Properties predicted by machine learning for possibly hypothetical materials (not simulated directly)

| compound | symmetry | functional | Young's modulus [GPa] |
|---|---|---|---|
| Ge6 Ir5 | Immm | ML-DFT (r2SCAN) | 193 |
| Li1 O9 Te2 V1 | P2₁/c | ML-DFT (r2SCAN) | 94 |
| La1 Rh1 Si3 | I4mm | ML-DFT (PBEsol) | 167 |
| MoAu | P63/mmc | ML-DFT (r2SCAN) | 162 |
| Ca2 Ni1 Si3 | Pmmn | ML-DFT (r2SCAN) | 122 |
| C2 W1 Zr1 | P6₃/mmc | ML-DFT (r2SCAN) | 507 |
| F6 Os2 Ti7 | P-3m1 | ML-DFT (r2SCAN) | 110 |
| YTiMnMoW4 | C2/m | ML-DFT (r2SCAN) | 187 |
| BaY2MnO5 | Pnma | ML-DFT (r2SCAN) | 167 |
| Ca2YMgO4 | P2/m | ML-DFT (r2SCAN) | 207 |
| H2 Li1 O2 P1 | C2/m | ML-r²SCAN+D4 | 21.9 |
| Ca2 Ir1 Nb1 Zn1 | Imm2 | ML-DFT (r2SCAN) | 90 |